{"compound": "Sr5Ga6Co4Ag6Au4", "space_group": "P31m", "method": "ML-r2SCAN", "Drude plasma energy ħΩ_p [eV]": 2.95}
{"compound": "IrMn3", "space_group": "#223", "method": "ML-r2SCAN", "Drude plasma energy ħΩ_p [eV]": 2.73}
{"compound": "FePtZn2", "space_group": "I4/mmm", "method": "ML-r2SCAN", "Drude plasma energy ħΩ_p [eV]": 5.32}
{"compound": "Al2AuLi", "space_group": "#216", "method": "ML-r2SCAN", "Drude plasma energy ħΩ_p [eV]": 4.54}
{"compound": "Ta2Zr4C5", "space_group": "#194", "method": "ML-r2SCAN, from the Fermi surface", "mean plasma frequency [eV]": 2.90}
{"compound": "YRhSi3", "space_group": "Cmmm", "method": "ML-r2SCAN", "Drude plasma energy ħΩ_p [eV]": 4.28}
{"compound": "In2Mg3Ca2", "space_group": "#12", "method": "ML-r2SCAN", "Drude plasma energy ħΩ_p [eV]": 4.41}
{"compound": "Ir2CoFeSr", "space_group": "#119", "method": "ML-r2SCAN", "Drude plasma energy ħΩ_p [eV]": 2.97}